Estimates from a network trained on simulations for real and hypothetical materials:

We ran ML-r2SCAN+rVV10 on Mg2PN3(100) (Cmc2_1) on SnF4(001) (I4/mmm) and found that its interface dipole is -3.22 eV.
We ran ML-r2SCAN+rVV10 on R-3m KLaTe2(0001) on P42/mnm MgSb2O6(101), fit 2 and found that its interface dipole is -2.99 eV.
When Pm-3m TmMg(110) on P63mc ZnO(0001)B, fit 3 is calculated with ML-r2SCAN+rVV10, the interface dipole is -0.39 eV.
We ran ML-r2SCAN+rVV10 on Y2SiO5(20-1) (C2/c) on BaO(100) (Fm-3m) and found that its interface dipole is 1.72 eV.
We ran ML-r2SCAN+rVV10 on P4/mmm MnIr(110) on P21/m HfSe3(001) and found that its interface dipole is -0.06 eV.
We ran ML-r2SCAN+rVV10 on Pr2O3(110) (Ia-3) on HfSe3(001) (P2_1/m) and found that its interface dipole is -0.60 eV.
When I-42d SiO2(110) on P21/m PbTi3O7(001), fit 4 is calculated with ML-r2SCAN+rVV10, the interface dipole is 2.75 eV.
When Pm-3m LaCd(100) on Pmc21 ScAlN2(100) [wurtzite (11-20)] is calculated with ML-r2SCAN+rVV10, the interface dipole is 0.14 eV.